# Output of a DFT surrogate for real and hypothetical materials (not first-principles results)

Calculations on amorphous Zr0.54Cu0.29Y0.1Ge0.07 with ML-DFT-r2SCAN (remark: a learned potential made the glass; the modulus is about 15% above a fully relaxed glass's) yield a Young's modulus of 70 GPa.

Calculations on Mn2FeBiO6 (P1) (at 300 K) with ML-r2SCAN+U yield an isotopically pure lattice thermal conductivity of 3.4 W/(m K).